Estimated by a model fitted to DFT

When cubic LaMg2 (111) on top of tetragonal Zr2Ni (110) is calculated with ML-estimated r²SCAN+rVV10, the interface separation energy is 2.31 J m⁻².

We ran ML-estimated r²SCAN+rVV10 on cubic ScNi2 (111) on top of hexagonal Co (0001) and found that its interface separation energy is 4.39 J m⁻².

When hexagonal YGa2 (0001) on top of orthorhombic Rb2PtS2 (001) is calculated with ML-estimated r²SCAN+rVV10 (remark: this method failed a lab check: work of separation), the interface separation energy is 0.45 J m⁻².

We ran ML-estimated r²SCAN+rVV10 on Pm-3n V3Ge(111) on Cccm SrGa2Te4(010) (remark: this method failed a lab check: work of separation) and found that its interface separation energy is 1.34 J m⁻².

We ran ML-estimated r²SCAN+rVV10 on orthorhombic CuSbS2 (001) on top of orthorhombic Cu2HgSiS4 (010) and found that its interface separation energy is 0.68 J m⁻².

When cubic Nb3Pt (100) on top of orthorhombic Ta5B6 (010) is calculated with ML-estimated r²SCAN+rVV10, the interface separation energy is 5.96 J m⁻².

We ran ML-estimated r²SCAN+rVV10 on cubic YIr2 (100) on top of cubic ScRh3 (100) and found that its interface separation energy is 4.51 J m⁻².

When tetragonal Cu2ZnGeSe4 (101) on top of rhombohedral ScCl3 (0001) is calculated with ML-estimated r²SCAN+rVV10, the interface separation energy is 0.15 J m⁻².

We ran ML-estimated r²SCAN+rVV10 on cubic Co (100) on top of orthorhombic Ag2BaSnS4 (001) (remark: this method failed a lab check: work of separation) and found that its interface separation energy is 2.12 J m⁻².

We ran ML-estimated r²SCAN+rVV10 on P6/mmm NbAu2(10-10) on C2/c NdNbO4(010) (remark: this method failed a lab check: work of separation) and found that its interface separation energy is 1.97 J m⁻².

When tetragonal Sn (110) on top of rhombohedral LiPb (11-20) is calculated with ML-estimated r²SCAN+rVV10, the interface separation energy is 0.89 J m⁻².

We ran ML-estimated r²SCAN+rVV10 on orthorhombic Co2Si (001) on top of orthorhombic ZrSi2 (010) and found that its interface separation energy is 4.56 J m⁻².

When P63/mmc Nb2AlC(0001) on Fd-3m Si(111) is calculated with ML-estimated r²SCAN+rVV10 (remark: this method failed a lab check: work of separation), the interface separation energy is 3.78 J m⁻².

We ran ML-estimated r²SCAN+rVV10 on cubic Rb2SnCl6 (111) on top of cubic Li2Te (111) and found that its interface separation energy is 0.27 J m⁻².

We ran ML-estimated r²SCAN+rVV10 on rhombohedral Y2C (0001) on top of tetragonal Cu2HgGeS4 (110) (remark: this method failed a lab check: work of separation) and found that its interface separation energy is 3.25 J m⁻².

We ran ML-estimated r²SCAN+rVV10 on Im-3m Li(110) on Pm-3m TbHg(111) and found that its interface separation energy is 1.5 J m⁻².